ML estimates for known or invented materials:

ZrTc4Ge2 [Cmmm], Ge migration by the vacancy mechanism, path: the easiest / ML-r²SCAN on a learned potential's paths / migration barrier 1.39 eV
Fe9Co17Al6 [#225] / ML-HSE06 hybrid DFT / estimated band gap 0.00 eV